Predictions of a model fitted to DFT for real and hypothetical materials (not calculations):

- K2Rb2NiBAsPd in P2/m: ML-r2SCAN+rVV10 free-carrier plasma frequency 1.7 eV
- MgPt7Sb2 in I4/mmm: ML-DFT (r2SCAN) free-carrier plasma frequency 4.4 eV
- BaAu2Pt9 in R-3m: ML-DFT (r2SCAN) free-carrier plasma frequency 3.8 eV
- Ba2Au3Cu4Se in P-1: ML-DFT (r2SCAN) free-carrier plasma frequency 3.0 eV
- Y5SnTe4 in I4/m: ML-DFT (r2SCAN) Drude plasma frequency calculated with r2SCAN 4.3 eV
- Ti3NbC3 in Cmcm: ML-DFT (r2SCAN) free-carrier plasma frequency 3.0 eV
- Ta2VZn3Pd18 in Cmmm: ML-DFT (r2SCAN) free-carrier plasma frequency 2.8 eV
- ScMgCo3Ir in P213: ML-DFT (r2SCAN) free-carrier plasma frequency 2.8 eV
- V4Ga2C in Fd-3m: ML-DFT (r2SCAN) free-carrier plasma frequency 1.8 eV
- Ca4AlZn in P4/mcc: ML-DFT (r2SCAN) free-carrier plasma frequency 3.3 eV
- Se2MgGa2Mo3 in Cm: ML-DFT (r2SCAN) free-carrier plasma frequency 1.9 eV
- Na6MnN3 in P63/mcm: ML-DFT (r2SCAN) free-carrier plasma frequency 1.6 eV
- Sr3Ni2Au in Cmmm: ML-DFT (r2SCAN) free-carrier plasma frequency 3.5 eV
- BaCu3In3 in Pmmn: ML-DFT (r2SCAN) free-carrier plasma frequency 4.3 eV
- NiIr2Zn2Ge2 in C2/m: ML-DFT (r2SCAN) free-carrier plasma frequency 4.7 eV
- Co2Ni5Ru2 in C2/m: ML-DFT (r2SCAN) free-carrier plasma frequency 4.0 eV